Neural-network predictions for known or invented materials (not simulated directly):

Compound	Symmetry	Case	Method	Remark	Result
a-In2O3–MgO (70.9 mol% In2O3, 29.1 mol% MgO)	-	-	ML-r2SCAN+rVV10	a learned potential made the glass	formation energy -1.93 eV/atom
Au2Rh3	Cmce	-	ML-PBEsol	-	phonon-limited resistivity at 300 K 17.4 μΩ cm
(001)-oriented PrRe2Al2C surface	No. 123	-	ML-r²SCAN	-	work function 2.67 eV
Ba0.5Pb0.5SnO3/YInO3 heterojunction (substrate: Sr0.5Pb0.5HfO3(001))	-	-	an ML model of a dielectric-dependent hybrid + SOC	this method failed a lab check	hole barrier from the first layer into the second -0.11 eV
La5Y5As2S8	No. 10	-	ML-PBEsol	-	phonon-limited resistivity at 300 K 20.2 μΩ cm
GaAs0.375Sb0.625/GaAs0.5625Sb0.4375 heterojunction (substrate: Zn0.25Cd0.75Se(001))	-	-	ML-HSE06 + SOC	this method failed a lab check	hole barrier from the first layer into the second 0.07 eV
4H-SiC channel with an a-Si0.8B0.2O1.38N0.35 dielectric	-	-	ML-r2SCAN with hybrid band edges	a learned potential made the glass; this method failed a lab check	electron barrier 2.97 eV
Ag3ReO4Te	No. 198	-	ML-HSE06	-	estimated band gap 2.30 eV
TbP	Pmna	-	ML-r2SCAN+D4	4f levels left out	estimated band gap 0.00 eV
Ti2Cu3Al3	No. 47	-	ML-r²SCAN	-	bulk modulus 131 GPa
film of largely disordered ReTl on a-ZrO2, with 7 O/nm² at the interface	-	-	ML-r²SCAN	a learned potential made the glass	unrelaxed work of separation 1.93 J/m²
NbS2 contact to monolayer SnS	-	-	ML-r2SCAN+rVV10 with HSE06 band edges	this method failed a lab check	electron barrier 1.88 eV
K2S(111)/triclinic HfZrO4(110) [baddeleyite (110)] heterointerface	-	-	ML-r2SCAN+rVV10 with HSE06 band edges	-	valence offset (film less substrate) 1.05 eV
Ti2SiS5	No. 12	-	ML-r2SCAN+rVV10	-	estimated band gap 0.00 eV
CoO(CO3)	No. 19	-	ML-r²SCAN	-	estimated band gap 0.80 eV
YRu2Ni2	No. 139	-	ML-r²SCAN	-	phonon-limited resistivity at 300 K 31.0 μΩ cm
ScHo3S6	No. 11	-	ML-r²SCAN	-	mean lattice thermal conductivity with one isotope of each element at 300 K by the Boltzmann equation in r2SCAN 2.93 W/(m K)
Mg3Se2S	No. 9	Sc substitutional on Mg	ML-HSE06	further charges may be stable	transition level above valence band (+1/0) 3.14 eV
crystalline RuZrC2 on amorphous SiO2	-	-	ML-r²SCAN	a learned potential made the glass; this method failed a lab check	effective work function 4.02 eV
film of Ru3Ta on a-ZrO2, with 2 O/nm² at the interface	-	-	ML-r²SCAN	a learned potential made the glass	unrelaxed work of separation 2.97 J/m²
Rb4CuGe2O7	P-1	(1-10) surface	ML-r²SCAN	-	surface energy 0.30 J/m2
HfN(100) contact to monolayer WSi2N4	-	-	ML-r2SCAN+rVV10 with HSE06 band edges	this method failed a lab check	electron barrier -0.02 eV
Ba2NbN3	No. 15	Si substitutional on N, at the allowed chemical potentials that minimize its formation energy	ML-r2SCAN with HSE06 band edges	further charges may be stable	formation energy with Fermi level in mid gap 2.65 eV
NiIn15Sb8P8	No. 5	-	ML-r2SCAN+rVV10	-	shear modulus 22.8 GPa